Estimates for ideal, clean interfaces

TbAs(100) (Fm-3m) on a C(111) (Fd-3m) substrate | ML-r²SCAN+rVV10 (remark: this method failed a lab check: work of separation) | interfacial work of separation: 2.89 J m⁻²
FePt(101) (P4/mmm) on a BaSnO3(110) (Pm-3m) substrate | ML-r²SCAN+rVV10 (remark: this method failed a lab check: work of separation) | interfacial work of separation: 1.72 J m⁻²
MgB2(10-11) (P6/mmm) on a HgPo(100) (Fm-3m) substrate | ML-r²SCAN+rVV10 | interfacial work of separation: 1.67 J m⁻²
Mo(110) (Im-3m) on a ZrN(100) (Fm-3m) substrate | ML-r²SCAN+rVV10 | interfacial work of separation: 3.21 J m⁻²
W(111) (Im-3m) on a TiTe2(0001) (P-3m1) substrate | ML-r²SCAN+rVV10 | interfacial work of separation: 1.9 J m⁻²
Sc(0001) on LaAlO3(11−20) (rhombohedral perovskite structure) | ML-r²SCAN+rVV10 (remark: this method failed a lab check: a work of adhesion's change between two substrates) | interfacial work of separation: 2.49 J m⁻²
ScS(100) (Fm-3m) on a KSmS2(10-14) (R-3m) substrate | ML-r²SCAN+rVV10 (remark: this method failed a lab check: work of separation) | interfacial work of separation: 0.5 J m⁻²
WB(001) (I41/amd) on a K3AuO(110) (Pm-3m) substrate | ML-r²SCAN+rVV10 (remark: this method failed a lab check: work of separation) | interfacial work of separation: 0.64 J m⁻²